Surrogate-model predictions

Crystal & Space group & Case & Method & Remark & Result \\
\hline
monoclinic ZrO2 & P21/c & C_O-Mo_Zr pair & estimated HSE06 & - & binding energy (positive if they attract) (Fermi level at the conduction band's bottom) -0.15 eV \\
GaN & P63mc & Ag atom at an interstitial site in charge state +1, wurtzite & ML-predicted r2SCAN & - & hopping barrier for long-range diffusion 0.76 eV \\
TiSi2 & Fddd & Ni_Si-V_Si pair, C54 & ML-estimated r2SCAN & - & migration enthalpy 1.2 eV \\
GeO2 & P42/mnm & W migration by the interstitial mechanism, rutile, charge +2 & ML-r2SCAN & - & migration barrier 1.99 eV \\
MgO & - & Re in interstitial configuration in charge state +2, rock-salt & ML-HSE06 & - & hopping barrier for long-range diffusion 1.28 eV \\
α-Al2O3 & - & S substituting for O with a single Sn atom replacing Al as its nearest neighbour & ML-predicted HSE06 & shallow levels aren't counted & thermodynamic charge transition level (+1/-1) from the valence band 5.74 eV \\
zinc-blende GaP & - & H interstitial beside a Hf atom occupying a Ga site & ML-estimated HSE06 & shallow levels aren't counted & thermodynamic charge transition level (+2/0) from the valence band 0.69 eV \\
HfO2 & Pca21 & 1NN complex of the P-on-O substitution with interstitial Li & estimated HSE06 & - & binding energy (positive if they attract) (P_O(+3) + Li_i(+1) → P_O–Li_i(+4)) -0.11 eV \\